Values estimated by a neural network for possibly hypothetical materials (not calculations)

AlMnF5 [C2/c, No. 15] by ML-r²SCAN+U shifted to the HSE06 gap → maximum theoretical PV efficiency for a 0.5-micrometer-thick absorber (direct absorption only) 0.0 %
HfTaIr6 [P4/mmm] by ML-r²SCAN → density ρ 19.5 g/cc
TlNdF4 [I41/amd] by ML-r²SCAN → m*_DOS (electrons) 1.25 m_e
Rh3TlF8 [P1] by ML-PBEsol+U → maximum effective transverse piezoelectric coefficient e31,f 0.47 C m⁻²
ZrCuSb [Pnma, No. 62] by ML-r²SCAN → interband ε2 at 1 eV 32.7
Ca2Zr2Al3Ga4Ag [P3m1] by ML-r²SCAN → lowest plasmon frequency 14.0 eV
MgBi3Ti3Sb5O24 [P3, No. 143] by ML-r²SCAN → cohesive energy (E_coh) 4.93 eV/atom
Ba3Ca2C2N6 [C2/c, No. 15], Va_C center, in the growth that favours it most by ML-r²SCAN with HSE06 band edges (remark: further charges may be stable) → energy of formation for net charge +2 with the electron chemical potential at the VBM -0.82 eV
CaMgPd14 [P-6m2, No. 187] by ML-r²SCAN → reflectance (λ = 650 nm) 64.8 %
KAgThTe3 [Cmcm, No. 63] by ML-r²SCAN+rVV10 → m*h,∥c 1.30 m_e
ZnFeVMo3O14 [P1, No. 1] by ML-r²SCAN+U → maximum local magnetic moment 4.0 μ_B
Ni6CdZnB4 [Cm, No. 8] by ML-r²SCAN → wavelength of the reflectance dip 500 nm
zircon-type GdVO4(110) with a tetragonal NbP(103) overlayer by ML-r²SCAN+rVV10 with HSE06 band edges (remark: this method failed a lab check; 4f levels left out) → Schottky barrier height for holes 3.85 eV
YMgPt [P-62m, No. 189] by ML-r²SCAN → ρλ product along the least favorable axis 21.9 ×10⁻¹⁶ Ω m²
Fm-3m PbS(100) on C2/c Y2SiO5(10-1) by ML-r²SCAN+rVV10 with HSE06 band edges → conduction band offset ΔEc (positive if lower in the substrate) -2.78 eV
NaGaSn2Br6 [R3] by ML-r²SCAN+rVV10 → estimated smallest same-k valence-to-conduction gap with SOC 2.57 eV